ML-r2SCAN+rVV10 predicts that Fm-3m ZrO2(110) on Fm-3m TiN(100) (remark: this method failed a lab check) has a work of separation per unit area of 1.6 J/m^2.
ML-r2SCAN+rVV10 predicts that CoSe8V3 (C2/m, #12) has a Drude plasma frequency of 1.9 eV.
ML-r2SCAN predicts that a dilute Mg solute in Zn (Fm-3m) has a solution enthalpy referenced to the pure solute element of 0.0 eV.
ML-r2SCAN+rVV10 gives NiAl(110) on RhSi(110) (FeSi structure) (remark: this method failed a lab check) an interface separation energy of 2.8 J/m^2.
ML-r2SCAN predicts that Sr3CdO4 (I4/mmm) has a static dielectric constant ε0 of 22.
ML-r2SCAN gives BeSi3 on amorphous Al2O3 (remark: a learned potential made the glass; this method failed a lab check) a metal gate effective work function of 3.8 eV.
ML-r2SCAN predicts that Si3Sn2Pd2S7 (P-1) has an electronic dielectric constant of 9.
ML-HSE06 predicts that Ru3Si (I4/mmm, #139) has an estimated Eg of 0.0 eV.
ML-PBEsol gives Lu3N4Zr (P63/mmc, #194) an intrinsic resistivity at 300 K of 34 μΩ cm.
ML-PBEsol predicts that LaPd6Si5Zn4 (Pm, #6) has an estimated Eg of 0.0 eV.
ML-r2SCAN predicts that Pd3SiTe (P21, #4) has a modulus of rigidity (G) of 27 GPa.
ML-r2SCAN predicts that SiLaON glass (28.1 at.% Si, 8.9 at.% La, 50.5 at.% O and 12.6 at.% N) (remark: a learned potential made the glass) has an energy of formation per atom of -2.7 eV atom⁻¹.
ML-r2SCAN gives the MnO3Ti(211) surface (Pm-3m, #221) an ionization potential of 5.5 eV.
ML-r2SCAN gives NOPa (C2/m, #12) a static dielectric constant ε0 of 35.
ML-r2SCAN gives the interface between Ni2P and InGaP2 (001) an interface energy per unit area of 0.8 J/m^2.
ML-r2SCAN+rVV10 gives F4H7N (R3c, #161) a bulk modulus of 20 GPa.